Fe₃AlNd₆O₁₂ in #187 by ML-r2SCAN, averaged at 300 K, over all directions -> average effective mass of holes 7.7 m_e
CdCu₂GeTe₄ in #121, substitutional indium on the cadmium site by ML-r2SCAN+rVV10 with HSE06 band edges (remark: further charges may be stable) -> (+/0) donor level above the valence band 0.68 eV
SnPoSb₄O₈ in #157 by ML-DFT (r2SCAN) (remark: without LO-TO splitting) -> maximum zone-center phonon frequency (no LO-TO splitting) 682 cm-1
amorphous Ta₀.₄₆Cu₀.₂₇Hf₀.₂₇ by ML-DFT (r2SCAN) (remark: a learned potential made the glass; the modulus is about 15% above a fully relaxed glass's) -> Young's modulus 110 GPa